Machine-learning estimates, not calculations

At the ML-r2SCAN+rVV10 level, a cubic FeCo(110)/hexagonal LaZn$_5$(11$\bar{2}$1) stack shows an ideal work of separation of 3.12 J/m².

At the ML-r2SCAN+rVV10 level, a hexagonal Co(10$\bar{1}$0)/tetragonal ScPO$_4$(110) stack (remark: this method failed a lab check: work of separation) shows an ideal work of separation of 0.69 J/m².

At the ML-r2SCAN+rVV10 level, a hexagonal ZnS(0001)A [4H polytype]/antifluorite Mg$_2$Si(111) stack shows an ideal work of separation of 0.54 J/m².

At the ML-r2SCAN+rVV10 level, a SiO$_2$(100) [P4$_3$2$_1$2]/rhombohedral Bi$_2$Te$_2$S(0001) stack shows an ideal work of separation of 0.64 J/m².